Estimates, from a fitted model

# ML-estimated band gap [eV]; ML-estimated Young modulus [GPa]
Sn0.08Ga1.92O3 (space group R-3c): 5.05, 250
SbH₄Br₆N: 2.57, 14
EuMg2Fe2Si2As6: 0.66, 90
Ag₂Zr₀.₉₇Hf₀.₀₃F₂Se₂O₆: 3.15, 55
Hg₃As₀.₉₉Sb₀.₀₁S₄Cl: 2.45, 39
Cs2Bi: 0.19, 15
Tl₂Zn₃Te₄ (space group C2/c, monoclinic): 1.40, 39
Bi3Si2Cl5O6: 3.69, 64
CsK(PSe₄)₂: 2.29, 18
Ba₂PSbSe₅: 1.71, 38
Cs2As2PdO6: 2.28, 32
Co₀.₇₅Be₀.₂₅SO₄: 4.15, 90
CrBa₀.₀₃Pb₀.₉₇O₄: 2.29, 48
Y₄Fe(SbS₅)₂: 1.00, 70
Sr₃O₄: 3.81, 110
La3InSn0.025Ge0.475S7: 2.54, 71
KNaTiO3: 4.07, 80
Ni₀.₈₆Co₀.₁₄O: 3.73, 220
Na₃MoBrO₄: 4.46, 43
BeAg₂SnTe₄: 0.91, 46
V₇S₀.₀₈O₁₂.₉₂ (space group P-1, triclinic): 0.44, 210
Ni0.9Nb0.1O: 3.26, 210
VPS: 0.38, 220
Nd₃Tl₃SnS₇: 1.83, 57